These notes report only estimates from a machine-learned model of what the named methods would give, not calculations or measurements. Some random noise has been added.

The value we adopt for the ML-HSE06 incremental binding energy (separate cluster and interstitial minus the combined complex, all neutral) of the vacancy-centred BeV cluster in Si after capturing the O_i defect is 2.9 eV.
Estimated solute segregation energy (energy with the dopant at its preferred interface site less that with it in the semiconductor) for the C_i defect at the boundary between Ge(110) and a film of YIr2 (relaxed from COD 2310885) (remark: an idealized interface) (ML-r2SCAN): -2.6 eV.
The predicted defect binding energy (pair and separate parts all uncharged, positive means bound) for a pair of adjacent defects in SrTiO3 comprising an interstitial Ag atom and B at a site normally held by Sr, using ML-HSE06, is 3.10 eV.
Checked the ML-r2SCAN best-site segregation energy for the RhO2 (relaxed from COD 1538934)/Si(110) interface with P substituting for Si (remark: an idealized interface) and got -1.0 eV.
Applied to the W(110)/Pd2Si(10-11) (Fe2P structure) stack with 3.5 atoms of Cl per square nanometre between the layers (remark: not checked against measurements), ML-r2SCAN gives the work of separation (relaxed separated slabs minus the joined interface, per unit area, with the impurity on its preferred side) as 1.4 J/m².
According to ML-HSE06, the pairing energy (isolated neutral defects minus neutral pair, positive if bound) for S at an interstitial site and Cr on the Ge sublattice in adjacent positions in the SiGe, ordered as zinc blende (the real alloy is random) lattice equals 1.2 eV.
What does ML-r2SCAN+rVV10 give for the interfacial work of separation (both surfaces relaxed, impurity retained by the one that binds it more strongly) of the Mg(0001)/HfO2(-111) (baddeleyite structure) interface after the addition of O at 0.80 monolayer coverage (remark: this method failed a lab check: a work of adhesion's change between two substrates)? 2.2 J/m².
The table lists the ML-r2SCAN interface segregation energy (lowest-energy interface site minus semiconductor bulk site) for C on the Si sublattice sitting between the WGe2 film and the Si(001) surface (remark: an idealized interface) as about -0.6 eV.
The short answer is that the ML-r2SCAN segregation energy per dopant atom for Sc at an interstitial site at the junction of VPt2 and Si(110) (remark: an idealized interface) is about -3.0 eV.
The ML-r2SCAN+rVV10 functional places the separation energy per unit area (after relaxation, impurity kept on the side that minimizes the energy) for Pt(001) on La2SiO5(100) (X1 oxyorthosilicate structure) with Mg at a dose of 7.6e14 cm^-2 where the two meet (remark: this method failed a lab check: a work of adhesion's change between two substrates) at about 1.8 J/m2.
We report the ML-HSE06 binding energy (separated minus paired, all defects neutral) for the Sc_i defect and a single Br atom replacing O side by side in rock-salt MgO as 0.2 eV.
Applied to Pt-ended PtCoO2(0001) (delafossite structure) covered first with H impurities at 6.3e14 cm⁻² and then with Au(111) (remark: this method has passed no lab check, and failed one on pairs that react), ML-r2SCAN+rVV10 gives the work of separation (relaxed, with the impurity staying on whichever surface gives the lower energy) as 2.03 J/m².
The ML-HSE06 number for the pair binding energy of the B_Si substitutional defect and an interstitial Ti atom in adjacent positions in the silicon lattice (remark: all defects neutral) is 1.6 eV.
Applied to an overlayer of TiAl(101) on polar orthorhombic hafnia-type HfO2(110) with 12.3 atoms/nm² of C at the buried interface (remark: this method failed a lab check: a work of adhesion's change between two substrates), ML-r2SCAN+rVV10 gives the work of separation as about 1.4 J/m².
What does ML-r2SCAN give for the relaxed work of separation of the Ag(111)/B-ended aluminium diboride-type TaB2(0001) interface after the addition of an amount of C equivalent to 0.56 ML (remark: not checked against measurements)? 1.1 J/m².
For reference, the ML-r2SCAN+rVV10 work of separation (relaxed separated slabs minus the joined interface, per unit area, with the impurity on its preferred side) for the Ir(001)-on-Y2O3(110) (bixbyite structure) interface carrying an amount of P equivalent to 1.10 ML (remark: this method failed a lab check: a work of adhesion's change between two substrates) is 1.2 J/m².
The ML-r2SCAN value of the impurity-modified work of separation for Cu(001) on Si2N2O(010) (sinoite structure) with a sheet density of 8.7e14 H atoms per cm² where the two meet (remark: not checked against measurements) is 1.1 J/m².
In ML-r2SCAN, the segregation energy (best interface site versus semiconductor bulk, negative values favour pile-up) associated with a single Sb atom replacing Si at the interface of Si(001) with an overlayer of Cd (hcp) (remark: an idealized interface) is -1.23 eV.
